K2CaV2O7 (#139) / ML-r²SCAN / phonon cutoff frequency 976 cm⁻¹
La3ONSe2 (C2/m) / ML-r²SCAN / phonon cutoff frequency 571 cm⁻¹